ML-r²SCAN+rVV10 gives Pt(111) on TiC(001) (rock salt structure) (remark: this method failed a lab check) a work of adhesion (at most twice the metal's surface energy) of 3.35 J/m².
ML-r²SCAN+rVV10 gives Ir(111) on NbB(111) (CrB structure) (remark: this method failed a lab check) a work of adhesion (at most twice the metal's surface energy) of 5.1 J/m².